## Pm3̄m Ca₃BiN (100)/R3̄m Ca₂PI (0001) junction
ML-r2SCAN+rVV10 results
remark: this method failed a lab check
work of separation: 0.4 J/m²